Estimates, from a fitted model

Columns: ML-estimated band gap [eV]; ML-estimated elastic modulus E [GPa]; ML-estimated thermal conductivity k [W m⁻¹ K⁻¹]; ML-estimated Debye temperature [K]
PbTiO4 is 2.61, 178, 5.4, 433
H3Se0.2S0.8Cl is 4.79, 11.5, 1.2, 203
Sm1.8Yb0.2O3 is 4.83, 163, 2.9, 384
CuZrTe3 is 0.28, 48.7, 1.3, 178
TiPN3 is 2.07, 283, 11, 742
SiGe0.1C0.9 (R3m) is 2.55, 402, 100, 1016
Ca0.8Cd0.2Pd3O4 is 0.26, 144, 6.3, 387
Ag3SbO4 is 1.43, 51, 1.6, 213
Ba0.15Nd0.85Br3 is 4.44, 33.3, 0.44, 168
Ba2GeSe2S2 is 2.67, 41.8, 0.9, 196
Bi2Te0.18Se2.82 is 0.39, 49.6, 0.9, 176
ZrBr4 is 3.69, 16.0, 0.9, 127
Cs2EuGeSe5 is 1.52, 26.5, 0.67, 139
Zn2SnS4 is 2.59, 59, 2.2, 276
Mn0.92Zn0.08Te (F-43m) is 2.01, 41.1, 2.4, 184
Nd2Zr2O5.25S1.75 is 3.06, 169, 3.0, 424
Ag2CdGeSe4 is 1.42, 39.8, 0.55, 179
CdIn4As4O is 0.47, 65, 3.6, 219
CuAl0.3Ga0.7Se2 is 1.90, 78, 2.8, 265
In2P3N7 is 3.25, 210, 12, 562
Zn0.81Te0.55P0.19Ga0.45 is 1.57, 71, 2.3, 241
Sr2W0.3Mo0.7O5 is 3.43, 112, 1.4, 368
Fe1.8Cu0.2O3 is 2.05, 194, 9, 552
GaBS3 is 3.19, 59, 3.5, 324